# Properties predicted by machine learning for materials that may not exist (not calculations)

When VNi2Ga on GaN(10-10) is calculated with ML-r2SCAN with HSE06 band edges (remark: this method failed a lab check), the electron barrier is 0.9 eV.
When Pt3Pb on Si(100), with Pt segregation is calculated with ML-r2SCAN, the interface energy is -1.9 J/m².